SrSiO$_3$ (strontium metasilicate) (No. 140), silicon–strontium anti-site defect pair, charge: 0 by ML-r2SCAN meta-GGA -> energy to exchange two nearby atoms 7.57 eV
La$_3$RhC$_4$ (No. 12), lanthanum–rhodium anti-site defect pair, charge: 0 by ML-r2SCAN meta-GGA -> energy to exchange two nearby atoms 4.62 eV
ScAl$_3$Co (No. 2), aluminum–cobalt anti-site defect pair, charge: 0 by ML-r2SCAN meta-GGA -> energy to exchange two nearby atoms 1.33 eV
Zr$_5$VAu$_2$ (No. 64), vanadium–gold anti-site defect pair, charge: 0 by ML-r2SCAN meta-GGA -> energy to exchange two nearby atoms 0.41 eV
VTiO$_3$ (No. 62), vanadium–titanium anti-site defect pair, charge: 0 by ML-r²SCAN+U -> energy to exchange two nearby atoms 0.60 eV
Au2GeP3 (P2/c), P and Au on each other's sites, charge: 0 by ML-r2SCAN meta-GGA -> energy to exchange two nearby atoms 1.50 eV
LaHfGe (I41md), Hf and Ge on each other's sites, charge: 0 by ML-r2SCAN meta-GGA -> energy to exchange two nearby atoms 2.00 eV
CsBi$_4$Se$_7$ (No. 12), selenium–cesium anti-site defect pair, charge: 0 by ML-r2SCAN meta-GGA -> energy to exchange two nearby atoms 2.40 eV
WPt (No. 51), tungsten–platinum anti-site defect pair, charge: 0 by ML-r2SCAN meta-GGA -> energy to exchange two nearby atoms 1.49 eV
CaSrGeO$_4$ (No. 62), calcium–strontium anti-site defect pair, charge: 0 by ML-r2SCAN meta-GGA -> energy to exchange two nearby atoms 0.37 eV
Ir$_7$PdSi$_8$ (No. 2), iridium–palladium anti-site defect pair, charge: 0 by ML-r2SCAN meta-GGA -> energy to exchange two nearby atoms 0.05 eV
BaNiGa (No. 198), nickel–gallium anti-site defect pair, charge: 0 by ML-r2SCAN meta-GGA -> energy to exchange two nearby atoms 1.08 eV
ScCuIn$_2$ (No. 139), indium–copper anti-site defect pair, charge: 0 by ML-r2SCAN meta-GGA -> energy to exchange two nearby atoms 0.98 eV
La$_4$Sc$_4$Bi$_2$C$_5$ (No. 58), bismuth–carbon anti-site defect pair, charge: 0 by ML-r2SCAN meta-GGA -> energy to exchange two nearby atoms 3.95 eV
CrRh (No. 123), rhodium–chromium anti-site defect pair, charge: 0 by ML-r2SCAN meta-GGA -> energy to exchange two nearby atoms 0.75 eV